β-ZrMo₂O₈(20-1) with a tetragonal InGaSb₂(100) [zincblende (110)] overlayer was studied in ML-r²SCAN+rVV10 (remark: this method failed a lab check), where its work of separation per unit area equals 0.44 J/m^2. cubic C(100) with a tetragonal Ga₂AsP(001) [zincblende (100)] overlayer was studied in ML-r²SCAN+rVV10 (remark: this method failed a lab check), where its work of separation per unit area equals 3.18 J/m^2.